Ca3Fe2O5 in Immm, (001) surface, from the bulk band edges; ML-r²SCAN+U; ionization potential: 3.09 eV
cubic PtSrO3(111) surface in Pm-3m, from the bulk band edges; ML-HSE06 hybrid DFT; ionization potential: 5.72 eV
LaCrSeO6 in P-31c, (10-12) surface, from the bulk band edges; ML-r²SCAN+U; ionization potential: 6.31 eV
SiO2 in Fd-3m, (210) surface, from the bulk band edges; ML-HSE06 hybrid DFT; ionization potential: 10.08 eV
orthorhombic Be3MgCa6Si3O16(001) surface in Pbcm, from the bulk band edges; ML-HSE06 hybrid DFT; ionization potential: 6.67 eV
PbYCuS3 in Pnma, (101) surface, from the bulk band edges; ML-HSE06 hybrid DFT; ionization potential: 5.64 eV
SrMoO4 in I41/amd, (110) surface, from the bulk band edges; ML-r2SCAN meta-GGA; ionization potential: 8.04 eV
BaSO4 in Pnma, (100) surface, from the bulk band edges; ML-r2SCAN meta-GGA; ionization potential: 5.75 eV
epsilon-indium sulphide(0001) surface, from the bulk band edges; ML-r2SCAN meta-GGA; ionization potential: 7.04 eV
monoclinic MgSb10O10S6(001) surface in C2/c, from the bulk band edges; ML-HSE06 hybrid DFT; ionization potential: 6.14 eV
tetragonal SnFeSbO6(110) surface in P4_2nm, from the bulk band edges; ML-HSE06 hybrid DFT; ionization potential: 8.83 eV
monoclinic CaTa2O11P2(100) surface in C2/c, from the bulk band edges; ML-r2SCAN meta-GGA; ionization potential: 7.53 eV